Approximate values: calculated results with some random noise added.

In the approximate r2SCAN with hybrid band edges description of an a-La0.8Si0.2O1.6/Si stack (remark: a learned potential made the glass; this method failed its lab check), the valence band offset (VBO, hole barrier) is about 2.63 eV.
Modelling the cubic LaPb3(100)/eulytite-type Bi4Ge3O12(100) interface (remark: this method failed a lab check: a barrier's change between two metals on one substrate) with approximate r2SCAN+rVV10 with HSE06 band edges, one finds that the Schottky barrier height for holes is 3.6 eV.
Note that the approximate r2SCAN+rVV10 with HSE06 band edges Schottky barrier height for holes for the α-Ta(100)/trigonal SiO2(01-11) interface (remark: this method failed a lab check: a barrier's change between two metals on one substrate) is about 4.95 eV.
The table lists the approximate r2SCAN+rVV10 with HSE06 band edges Schottky barrier height for holes for the cubic Ir(100)/cubic SnF3(100) interface (remark: this method failed a lab check: a barrier's change between two metals on one substrate) as about 0.7 eV.
The approximate r2SCAN with HSE06 band edges Schottky barrier height for holes for ZrNi2Si2/Ge(110) (remark: this method failed its lab check) is about 0.5 eV.
The short answer is that the approximate r2SCAN+rVV10 with HSE06 band edges Schottky barrier height for holes for the hexagonal La(0001)/orthorhombic ScAlN2(010) [wurtzite (10-10)] interface (remark: this method failed a lab check: a barrier's change between two metals on one substrate) is 3.1 eV.
In the approximate r2SCAN with hybrid band edges description of an a-BO0.91N0.39/4H-SiC stack (remark: a learned potential made the glass), the valence band offset (VBO, hole barrier) is about 1.21 eV.
If you need the Schottky barrier height for holes for Sc3Si5 on Si(001), with segregated Mo (remark: this method failed its lab check), approximate r2SCAN with HSE06 band edges gives 1.3 eV.
